Approximate values from a learned model for materials that may not exist (not simulated directly)

β-AlGaO3/β-(Al0.75Ga0.25)2O3 interface (substrate: β-Ga2O3(−201)); an ML model of a dielectric-dependent hybrid + spin-orbit coupling (remark: this method failed a lab check); ΔEc (second layer relative to the first layer) 0.4 eV
β-Al0.75In0.5Ga0.75O3/β-Al0.25In0.5Ga1.25O3 interface (substrate: β-Al2O3(−201)); an ML model of a dielectric-dependent hybrid + spin-orbit coupling (remark: this method failed a lab check); ΔEc (second layer relative to the first layer) -0.2 eV
β-Al1.25In0.25Ga0.5O3/β-(Al0.375Ga0.625)2O3 interface (substrate: β-Al0.5Ga1.5O3(010)); an ML model of a dielectric-dependent hybrid + spin-orbit coupling (remark: this method failed a lab check); ΔEc (second layer relative to the first layer) 0.1 eV
LaGa0.25In0.75O3/KNbO3 interface (substrate: K0.5Na0.5NbO3(001)); an ML model of a dielectric-dependent hybrid + spin-orbit coupling (remark: this method failed a lab check); ΔEc (second layer relative to the first layer) -2.3 eV
β-(Al0.625Ga0.375)2O3/β-(Al0.75Ga0.25)2O3 interface (substrate: β-Ga2O3(001)); an ML model of a dielectric-dependent hybrid + spin-orbit coupling (remark: this method failed a lab check); ΔEc (second layer relative to the first layer) 0.2 eV
NaNbO3/KNb0.5Sb0.5O3 interface (substrate: NdGaO3(001)); an ML model of a dielectric-dependent hybrid + spin-orbit coupling (remark: this method failed a lab check); ΔEc (second layer relative to the first layer) 1.1 eV
Sr0.5Pb0.5TiO3/La0.5Bi0.5In0.5Y0.5O3 on Ba0.5Ca0.5ZrO3(001); an ML model of a dielectric-dependent hybrid + spin-orbit coupling (remark: this method failed a lab check); ΔEc (second layer relative to the first layer) 1.4 eV
Ba0.5Ca0.5HfO3/KNbO3 on KSbO3(001); an ML model of a dielectric-dependent hybrid + spin-orbit coupling (remark: this method failed a lab check); ΔEc (second layer relative to the first layer) -2.7 eV
β-Al0.5In0.25Ga1.25O3/β-Al0.75In0.25GaO3 on β-AlGaO3(001); an ML model of a dielectric-dependent hybrid + spin-orbit coupling (remark: this method failed a lab check); ΔEc (second layer relative to the first layer) 0.3 eV
NaTa0.5Nb0.5O3/LaScO3 interface (substrate: KNbO3(001)); an ML model of a dielectric-dependent hybrid + spin-orbit coupling (remark: this method failed a lab check); ΔEc (second layer relative to the first layer) 2.7 eV
Ba0.5Pb0.5Hf0.75Ge0.25O3/YInO3 interface (substrate: KNbO3(001)); an ML model of a dielectric-dependent hybrid + spin-orbit coupling (remark: this method failed a lab check); ΔEc (second layer relative to the first layer) 0.4 eV
SrZrO3/La0.5Bi0.5InO3 interface (substrate: SrZrO3(001)); an ML model of a dielectric-dependent hybrid + spin-orbit coupling (remark: this method failed a lab check); ΔEc (second layer relative to the first layer) -0.8 eV
SrHf0.25Ti0.75O3/NaSbO3 interface (substrate: LaGa0.25Sc0.75O3(001)); an ML model of a dielectric-dependent hybrid + spin-orbit coupling (remark: this method failed a lab check); ΔEc (second layer relative to the first layer) -1.5 eV
CaZr0.5Hf0.5O3/LaAl0.75Y0.25O3 interface (substrate: BaTiO3(001)); an ML model of a dielectric-dependent hybrid + spin-orbit coupling (remark: this method failed a lab check); ΔEc (second layer relative to the first layer) 0.3 eV
β-(Al0.25Ga0.75)2O3/β-Al0.5In0.5GaO3 interface (substrate: β-Al0.75Ga1.25O3(001)); an ML model of a dielectric-dependent hybrid + spin-orbit coupling (remark: this method failed a lab check); ΔEc (second layer relative to the first layer) -0.5 eV
La0.5Bi0.5Ga0.75Sc0.25O3/CaSnO3 on PbZr0.75Sn0.25O3(001); an ML model of a dielectric-dependent hybrid + spin-orbit coupling (remark: this method failed a lab check); ΔEc (second layer relative to the first layer) -0.8 eV
SrZrO3/PbSnO3 interface (substrate: LaAlO3(001)); an ML model of a dielectric-dependent hybrid + spin-orbit coupling (remark: this method failed a lab check); ΔEc (second layer relative to the first layer) -1.6 eV
β-Ga2O3/β-AlGaO3 interface (substrate: β-In0.25Ga1.75O3(010)); an ML model of a dielectric-dependent hybrid + spin-orbit coupling (remark: this method failed a lab check); ΔEc (second layer relative to the first layer) 1.0 eV
PbZr0.75Sn0.25O3/LaScO3 interface (substrate: KNbO3(001)); an ML model of a dielectric-dependent hybrid + spin-orbit coupling (remark: this method failed a lab check); ΔEc (second layer relative to the first layer) 2.4 eV
Ca0.5Pb0.5GeO3/K0.5Ag0.5Nb0.5Sb0.5O3 interface (substrate: LSAT(001)); an ML model of a dielectric-dependent hybrid + spin-orbit coupling (remark: this method failed a lab check); ΔEc (second layer relative to the first layer) 1.7 eV
β-Al0.75Ga1.25O3/β-Al0.5In0.25Ga1.25O3 on β-AlGaO3(010); an ML model of a dielectric-dependent hybrid + spin-orbit coupling (remark: this method failed a lab check); ΔEc (second layer relative to the first layer) -0.6 eV
β-(Al0.25Ga0.75)2O3/β-LuGaO3 interface (substrate: β-Al1.25Ga0.75O3(−201)); an ML model of a dielectric-dependent hybrid + spin-orbit coupling (remark: this method failed a lab check); ΔEc (second layer relative to the first layer) 0.5 eV
Ba0.5Pb0.5TiO3/PbSnO3 on LaLuO3(001); an ML model of a dielectric-dependent hybrid + spin-orbit coupling (remark: this method failed a lab check); ΔEc (second layer relative to the first layer) 0.2 eV
β-(Al0.25Ga0.75)2O3/β-(Al0.625Ga0.375)2O3 interface (substrate: β-In0.5Ga1.5O3(001)); an ML model of a dielectric-dependent hybrid + spin-orbit coupling (remark: this method failed a lab check); ΔEc (second layer relative to the first layer) 0.7 eV
NaSbO3/PbHfO3 on SrTiO3(001); an ML model of a dielectric-dependent hybrid + spin-orbit coupling (remark: this method failed a lab check); ΔEc (second layer relative to the first layer) 1.5 eV
PbSnO3/LaScO3 interface (substrate: BaSn0.5Ge0.5O3(001)); an ML model of a dielectric-dependent hybrid + spin-orbit coupling (remark: this method failed a lab check); ΔEc (second layer relative to the first layer) 2.6 eV
NaTaO3/SrSnO3 interface (substrate: BiSc0.25In0.75O3(001)); an ML model of a dielectric-dependent hybrid + spin-orbit coupling (remark: this method failed a lab check); ΔEc (second layer relative to the first layer) -0.3 eV
LaAl0.75Y0.25O3/Ba0.5Pb0.5SnO3 interface (substrate: KTaO3(001)); an ML model of a dielectric-dependent hybrid + spin-orbit coupling (remark: this method failed a lab check); ΔEc (second layer relative to the first layer) -3.0 eV
KTa0.75Nb0.25O3/Sr0.5Ca0.5SnO3 interface (substrate: LaGa0.5Y0.5O3(001)); an ML model of a dielectric-dependent hybrid + spin-orbit coupling (remark: this method failed a lab check); ΔEc (second layer relative to the first layer) 0.5 eV
AgNbO3/CaTiO3 interface (substrate: KSbO3(001)); an ML model of a dielectric-dependent hybrid + spin-orbit coupling (remark: this method failed a lab check); ΔEc (second layer relative to the first layer) 0.8 eV
BaZr0.75Ti0.25O3/Ba0.5Ca0.5TiO3 interface (substrate: Ca0.5Pb0.5SnO3(001)); an ML model of a dielectric-dependent hybrid + spin-orbit coupling (remark: this method failed a lab check); ΔEc (second layer relative to the first layer) -0.6 eV
BaZr0.5Sn0.5O3/SrHfO3 interface (substrate: KTaO3(001)); an ML model of a dielectric-dependent hybrid + spin-orbit coupling (remark: this method failed a lab check); ΔEc (second layer relative to the first layer) -0.3 eV